CdK2Rb2Sb2 (R-3m), Se_Sb center by ML-r²SCAN+rVV10 with HSE06 band edges (remark: further charges may be stable) -> trap level Et − Ev (0/+) 1.20 eV
As3GeLu4 (Pm-3m) by ML-r²SCAN -> electron-phonon resistivity at 300 K 22.8 uOhm cm
Br5K2LiSr (Cmc2_1) by ML-r²SCAN+rVV10 -> predicted band gap Eg 4.90 eV
Cu3Ga2In3P2S7Si (P-1) by ML-r²SCAN+rVV10 -> conduction-band effective mass 0.44 m_0
zinc (Zn) (P6_3/mmc), La at infinite dilution by ML-r²SCAN -> enthalpy of solution from the pure element 0.17 eV
HfNO3Ta (P2_1), (100)-oriented surface by ML-r²SCAN -> surface energy σ 1.58 J/m2
calcium orthogermanate (Ca2GeO4) (I4/mmm), (110)-oriented surface by ML-r²SCAN+rVV10 -> IP 6.42 eV
CuMgSb4 (Cmcm), paired Sb-on-Mg and Mg-on-Sb antisites, charge: 0 by ML-r²SCAN -> total energy change on exchanging the positions of two nearby atoms 0.77 eV
indium fluoride (InF3) (Pnma) by ML-r²SCAN (remark: without LO-TO splitting) -> highest Γ-point phonon frequency 593 1/cm
Fm-3m CaS(100) on P-421m BaSe3(001) by ML-r²SCAN+rVV10 with HSE06 band edges -> barrier height for holes going from CaS to BaSe3 0.74 eV
Ag2CdO3SeSi (Cm) by ML-HSE06+D3 -> predicted band gap Eg 1.43 eV
BiScO3/Ba0.5Pb0.5ZrO3 on LaScO3(001) by an ML model of a dielectric-dependent hybrid with spin–orbit coupling (remark: this method failed a lab check) -> barrier height for electrons going from BiScO3 to Ba0.5Pb0.5ZrO3 0.48 eV
BaN2P2Ra3Sr2 (P4/mmm) by ML-r²SCAN -> shear modulus μ 26.4 GPa
Ge6O24Sn3TiV4 (Cc) by ML-r²SCAN+U+rVV10 -> predicted band gap Eg 0.75 eV
Ba2MoNiO6 (I4/m), (312)-oriented surface by ML-r²SCAN+U -> surface energy σ 1.05 J/m2
monolayer MoTe2 on NiSi2(111) by ML-r²SCAN+rVV10 with HSE06 band edges (remark: this method failed a lab check) -> Schottky barrier to the conduction band 0.61 eV
ordered Sr0.5Ca0.5P (P-62m), C_P center by ML-r²SCAN+rVV10 with HSE06 band edges (remark: further charges may be stable) -> trap level Et − Ev (−/0) 0.98 eV
AcIrO3 (P4/nmm), paired Ir-on-Ac and Ac-on-Ir antisites, charge: 0 by ML-r²SCAN -> total energy change on exchanging the positions of two nearby atoms 5.67 eV
Al2O6W (C2) by ML-r²SCAN+U -> conduction-band effective mass 2.61 m_0
Hf4IrSi (P-1) by ML-r²SCAN -> predicted band gap Eg 0.00 eV
melt-quenched amorphous As7Na42Se51 by ML-r²SCAN+rVV10 (remark: a learned potential made the glass) -> modulus of elasticity 23.0 GPa
LaOsV2 (Fm-3m), (110)-oriented surface by ML-GGA-PBEsol -> surface energy σ 1.14 J/m2
junction between La0.5Bi0.5YO3 and sodium tantalate on PbSnO3(001) by an ML model of a dielectric-dependent hybrid with spin–orbit coupling (remark: this method failed a lab check) -> barrier height for electrons going from La0.5Bi0.5YO3 to NaTaO3 -0.83 eV
Mg2CdSeS2 (Cmc21), Cd on Mg's site by ML-r²SCAN with HSE06 band edges (remark: further charges may be stable) -> trap level Et − Ev (−/0) 3.69 eV